Surrogate-model predictions

Ti₂O₃(0001)/CdTe(111)B
functional: surrogate r²SCAN+rVV10
remark: this method failed a lab check: work of separation
work of separation W_sep: 0.48 J m⁻²

ScPt₃(110)/V₂AlC(0001)
functional: surrogate r²SCAN+rVV10
work of separation W_sep: 5.2 J m⁻²

Pd(100)/Cs₂SnCl₆(100)
functional: surrogate r²SCAN+rVV10
remark: this method failed a lab check: work of separation
work of separation W_sep: 0.38 J m⁻²

AlInP₂(100) [zincblende (110)]/CsAgO(110)
functional: surrogate r²SCAN+rVV10
work of separation W_sep: 0.46 J m⁻²